ML-r2SCAN with hybrid band edges gives the Ga$_2$AsP/a-La$_2$O$_5$ interface (remark: a learned potential made the glass; this method failed a lab check) a barrier height for electrons going from the semiconductor to the insulator of 1.60 eV.
ML-r2SCAN gives Cu$_9$Zn$_5$AuSi$_5$S$_{20}$ (space group No. 82) (temperature: 300) a direction-averaged phonon thermal conductivity of the isotopically pure crystal at room temperature from the Boltzmann transport equation with r2SCAN of 1.02 W/m-K.
ML-r2SCAN, quasi-harmonic to first order predicts that LaSbO$_4$ (space group No. 14) has a mean linear thermal expansion coefficient at room temperature from r2SCAN of 5.5 ppm/K.
ML-r2SCAN+rVV10 gives Ag(001) on TiN(001) (rock salt structure) (remark: this method failed a lab check) an interfacial work of separation of 1.36 J m⁻².